Machine-learning estimates, not calculations

Within ML-predicted r²SCAN+rVV10, Pnma SrGd2O4(001) on P-3m1 MgI2(0001) is found to have a work of separation of 0.23 J/m2.
ScAl3(100)/Y3Ge5(011) was studied in ML-predicted r²SCAN+rVV10, where its work of separation equals 2.21 J/m2.
Within ML-predicted r²SCAN+rVV10, VRh3(110)/TlInS2(0001) (remark: this method failed a lab check: work of separation) is found to have a work of separation of 1.85 J/m2.
NiB(010)/Sb(0001) was studied in ML-predicted r²SCAN+rVV10, where its work of separation equals 1.14 J/m2.
Pnma BaCO3(100) on Pnma YCrO3(110) was studied in ML-predicted r²SCAN+rVV10, where its work of separation equals 1.16 J/m2.
Within ML-predicted r²SCAN+rVV10, Cu3NbSe4(100)/Cu2ZnGeSe4(001) is found to have a work of separation of 0.96 J/m2.
Co2Si(101)/ZrS(001) was studied in ML-predicted r²SCAN+rVV10, where its work of separation equals 2.29 J/m2.
Sn(100) on ReO3(110) (rhenium trioxide structure) was studied in ML-predicted r²SCAN+rVV10 (remark: this method has passed no lab check, and failed one on pairs that react), where its work of separation equals 0.58 J/m2.
GdAlO3(001)/hexagonal CdSe(11-20) was studied in ML-predicted r²SCAN+rVV10, where its work of separation equals 0.47 J/m2.
V3Si(110)/NbIr(110) was studied in ML-predicted r²SCAN+rVV10, where its work of separation equals 5.11 J/m2.
Within ML-predicted r²SCAN+rVV10, AgLaOS(001)/LiF(100) is found to have a work of separation of 0.46 J/m2.
Within ML-predicted r²SCAN+rVV10, HfB2(11-20)/Mo3Ga(100) is found to have a work of separation of 4.12 J/m2.
the GaN(10−10)/Zr(0001) interface was studied in ML-predicted r²SCAN+rVV10 (remark: this method failed its lab check), where its work of separation equals 3.1 J/m2.
Within ML-predicted r²SCAN+rVV10, Mg(0001)/NiB(111) is found to have a work of separation of 2.14 J/m2.
YSe(100)/hexagonal Co(10-10) was studied in ML-predicted r²SCAN+rVV10, where its work of separation equals 2.45 J/m2.
Within ML-predicted r²SCAN+rVV10, Pnma PbCl2(001) on P-3m1 CaMg2As2(0001) is found to have a work of separation of 0.78 J/m2.